Predictions of a model fitted to DFT for real and hypothetical materials.

We ran ML-r²SCAN on MgBeAl2Si2N6 (P1) and found that its estimated least direct gap with spin-orbit coupling is 5.25 eV.